Surrogate-model predictions

Sr(001) on TiO2-ended BaTiO3(001) (cubic perovskite structure) by estimated r2SCAN+rVV10 (remark: this method failed a lab check: a work of adhesion's change between two substrates) -> ideal work of separation 2.19 J m⁻²
MoC(10-10) (P-6m2) deposited on TaP(001) (I4₁md) by estimated r2SCAN+rVV10 -> ideal work of separation 5.56 J m⁻²
BaCeO₃(001) (Pnma) deposited on CaSe(100) (Fm-3m) by estimated r2SCAN+rVV10 -> ideal work of separation 0.79 J m⁻²
Fd-3m NdPt2(100) on P-3m1 Ho2O2Se(01-11) by estimated r2SCAN+rVV10 (remark: this method failed a lab check: work of separation) -> ideal work of separation 1.55 J m⁻²
interface between Tl(0001) and SrMoO₄(001) (scheelite structure) by estimated r2SCAN+rVV10 (remark: this method failed a lab check: a work of adhesion's change between two substrates) -> ideal work of separation 0.41 J m⁻²
AcH₂(110) (Fm-3m) deposited on AgInS₂(101) (I-42d) by estimated r2SCAN+rVV10 (remark: this method failed a lab check: work of separation) -> ideal work of separation 1.84 J m⁻²
Be(0001) on Ta3N5(011) (pseudobrookite structure) by estimated r2SCAN+rVV10 (remark: this method failed its lab check) -> ideal work of separation 1.32 J m⁻²
Po(100) (Pm-3m) deposited on SiSe₂(010) (Ibam) by estimated r2SCAN+rVV10 (remark: this method failed a lab check: work of separation) -> ideal work of separation 0.31 J m⁻²
RuO₂(110) (P4₂/mnm) deposited on Li₂Te(110) (Fm-3m) by estimated r2SCAN+rVV10 (remark: this method failed a lab check: work of separation) -> ideal work of separation 1.51 J m⁻²
Ti₃Ge(101) (I-4) deposited on CoSi₂(110) (Fm-3m) by estimated r2SCAN+rVV10 -> ideal work of separation 3.74 J m⁻²
Nb₃Se₄(10-10) (P6₃/m) deposited on LaCd(110) (Pm-3m) by estimated r2SCAN+rVV10 -> ideal work of separation 1.58 J m⁻²
Nb(100) (Im-3m) deposited on Cu₃TaTe₄(100) (P-43m) by estimated r2SCAN+rVV10 (remark: this method failed a lab check: work of separation) -> ideal work of separation 1.82 J m⁻²